Machine-learning estimates, not calculations

rhodium (111) in contact with niobium disilicide (0001) was studied in estimated r2SCAN+rVV10 (remark: this method has passed no lab check, and failed one on pairs that react), where its work of separation equals 5.01 J/m^2.

the dicobalt boride (101) [I4/mcm]/Pd3B (110) [Pnma] interface was studied in estimated r2SCAN+rVV10, where its work of separation equals 3.78 J/m^2.

Within estimated r2SCAN+rVV10, Fd-3m LiGa(111) on Im-3m Ta(110) is found to have a work of separation of 2.23 J/m^2.

the zinc oxide (10-10) [P6_3mc]/ruthenium monosilicide (100) [P2_13] interface was studied in estimated r2SCAN+rVV10, where its work of separation equals 1.66 J/m^2.